Calculated results with some random noise added

approximate HSE06 gives Zr replacing a Hf atom beside C on the O site in o-HfO2 in Pca21 a binding energy (positive if they attract) (between neutral defects) of 0.2 eV. approximate HSE06 predicts that a C_N substitution next to O substituting for N in wurtzite GaN in P63mc has a fixed-charge binding energy (q = +1) of 0.24 eV. approximate HSE06 gives Cl on Se's site next to Cl on Se's site in zinc-blende ZnSe (remark: the host may rearrange around Cl_Se–Cl_Se(0)) a binding energy for Cl_Se(+1) + Cl_Se(+1) + 2 e⁻ → Cl_Se–Cl_Se(0) of 0.41 eV. approximate r2SCAN gives Zr_i [+2] in zinc-blende GaAs (unpaired electrons: 2) (remark: The search reached its limit of time before it had tried every likely hop, so a lower path is likelier than usual; If the spin changes on the way, to 0 unpaired electrons, the barrier in r2SCAN could be as low as 1.20 eV; If the spin changes on the way, to 0 unpaired electrons, the barrier in HSE06 could be as low as 1.32 eV) a rate-limiting migration barrier (in all three dimensions) of 1.76 eV. approximate HSE06 gives the Cl_O-Zn_Al complex in α-Al2O3 a +1/0 level relative to the VBM of 0.09 eV. approximate HSE06 gives C occupying one Si site next to the O-on-C substitution in 3C-SiC in F-43m a binding energy of the neutral pair of 2.18 eV. approximate HSE06 gives one B atom in place of a host Mg atom paired with the Ti_Mg substitutional defect at nearest-neighbour distance in MgO in Fm-3m (remark: B_Mg–Ti_Mg can rearrange into a lower defect) a ε(+1/0) − E_V of 5.45 eV. approximate HSE06 predicts that the 1NN complex of Sn at a site normally held by Ga with the In monovacancy in crystalline InGaZnO4, with Ga and Zn ordered in rows (remark: the host may rearrange around Sn_Ga–v_In(+1); Sn_Ga–v_In can rearrange into a lower defect; the host may rearrange around v_In(0)) has an association energy for Sn_Ga(+1) + v_In(0) → Sn_Ga–v_In(+1) of 0.56 eV.